Surrogate-model predictions

ScGe (111) on top of YAg (100) by surrogate r²SCAN+rVV10 -> separation work 2.11 J m-2
Hf3AlN (021) on top of HfH2 (101) by surrogate r²SCAN+rVV10 -> separation work 3.04 J m-2
PrH2 (110) on top of MgTe2 (110) by surrogate r²SCAN+rVV10 (remark: this method failed a lab check: work of separation) -> separation work 1.59 J m-2
MgAg (110) on top of AlGaN2 (010) [wurtzite (10-10)] by surrogate r²SCAN+rVV10 (remark: this method failed a lab check: work of separation) -> separation work 1.66 J m-2